crystal & space group & functional & permittivity at 633 nm (ε1) \\
\hline
ZrCo6Si10Sb3 & R-3m & ML-r²SCAN & 10 \\
Ru4AgZn3 & Pmm2 & ML-r²SCAN & -2 \\
Ba2Bi2Ge & C2/m & ML-r²SCAN & 7 \\
ZrZnPdIn & P63mc & ML-r²SCAN & 7 \\